Surrogate-model predictions

AlTi4N3(0001)/NaBr(100) junction by ML-predicted r²SCAN+rVV10 (remark: this method failed a lab check: work of separation) → ideal work of separation 0.6 J/m²
YPt3(110)/Al(100) junction by ML-predicted r²SCAN+rVV10 → ideal work of separation 4.6 J/m²